Learned estimates of DFT results:

In(101) on LaInO3(100) (orthorhombic perovskite structure); ML-r²SCAN+rVV10 with HSE06 band edges; n-type barrier height 1.23 eV
Ag(001)/ZnAl2O4(001); ML-r²SCAN+rVV10 with HSE06 band edges; n-type barrier height 2.33 eV